Machine-learning estimates, not calculations

[estimated HSE06 hybrid DFT] GaN, silicon–beryllium complex (Si_N–Be_Ga): complex binding energy (> 0 is attractive) for neutral defects = 2.11 eV
[ML-estimated HSE06 hybrid DFT] monoclinic HfO2 (P21/c), oxygen–indium complex (O_Hf–In_Hf): complex binding energy (> 0 is attractive) for In_Hf (q = -1) + O_Hf (q = +2) ⇌ (In_Hf–O_Hf) (q = +1) = 0.84 eV
[ML-estimated HSE06 hybrid DFT] 3C-SiC (F-43m), Be on Si's site next to Cl on C's site: complex binding energy (> 0 is attractive) for Be_Si (q = -2) + Cl_C (q = +3) ⇌ (Be_Si–Cl_C) (q = +1) = 4.41 eV